| crystal | space group | method | electron effective mass [m_e] |
|---|---|---|---|
| tetragonal Br6 Cu1 Np1 | P-4, No. 81 | ML-r²SCAN | 7.3 |